Approximate values: calculated results with some random noise added.

For interstitial Ru (Ru_i) diffusion in AlN (singly positive, unpaired electrons: 1) (remark: r2SCAN's barrier changed by +0.38 eV from the smaller supercell to the larger, so it may not be converged in the cell's size; The lowest form's or the saddle's largest moves, in the smaller cell and then in HSE06, add up to over 0.8 Å, so HSE06's value is less sure), approximate r2SCAN meta-GGA gives the migration barrier (within the (0 0 1) plane) as 1.6 eV.
Estimated migration barrier (along [0 0 1]) for interstitial Fe (Fe_i) diffusion in HfSiO4 (I4_1/amd, zircon-type, triply positive, unpaired electrons: 5) (approximate HSE06 hybrid DFT): 0.43 eV.
Applied to vacancy-assisted diffusion of substitutional Si on Ga sites in GaSb (doubly negative), approximate r2SCAN meta-GGA gives the migration barrier (in all three dimensions) as about 1.87 eV.
In the case of Sb migration by the interstitial mechanism in AlAs (F-43m, zinc-blende, charge +1), the migration barrier (in all three dimensions) from approximate HSE06 hybrid DFT is about 1.1 eV.
In the case of interstitial Ni (Ni_i) diffusion in HfO2 (P2_1/c, monoclinic, doubly positive) (remark: At the highest saddle the closed shell isn't the lowest electronic state; If the spin changes on the way, to 2 unpaired electrons, the barrier in r2SCAN could be as low as 3.27 eV; If the spin changes on the way, to 2 unpaired electrons, the barrier in HSE06 could be as low as 3.10 eV), the migration barrier (within the (1 0 0) plane) from approximate r2SCAN meta-GGA is 3.64 eV.
The migration barrier (within the (0 0 1) plane) obtained with approximate r2SCAN meta-GGA for interstitial Na (Na_i) diffusion in InGaAs2 (P-4m2, ordered zinc-blende, singly positive) is 0.9 eV.
The value we adopt for the approximate r2SCAN meta-GGA migration barrier (in all three dimensions) of vacancy-assisted diffusion of substitutional Pd on Ni sites in NiSi (Pnma, orthorhombic) is about 2.50 eV.
Next is interstitial Cu (Cu_i) diffusion in Al2O3 (R-3c, corundum, doubly positive, unpaired electrons: 1), where approximate HSE06 hybrid DFT puts the migration barrier (in all three dimensions) at 2.2 eV.
